Machine-learning estimates, not calculations

We ran ML-r2SCAN on migration of interstitial Mn in ZrO2 (P42/nmc) (tetragonal, charge +3) and found that its kinetic barrier to long-range diffusion is 2.07 eV.

When interstitial Sb atoms in the +1 charge state in Al2O3 (R-3c) (corundum) is calculated with surrogate HSE06, the migration energy is 1.99 eV.